# Output of a DFT surrogate (not first-principles results)

crystal & space group & method & estimated E_g [eV] \\
\hline
CaMn16O32 & Pm & ML-HSE06 & 1.65 \\